A fitted model's guesses for possibly hypothetical materials.

[ML-DD-RSH-CAM] Gd2MgO2Se2 (R-3m, rhombohedral), O-site N (remark: further charges may be stable): transition level above valence band (0/-1) = 0.61 eV
[ML-DD-RSH-CAM] InGa2Sb3 (Cc, monoclinic), In-site Mg (remark: further charges may be stable): transition level above valence band (0/-1) = 0.00 eV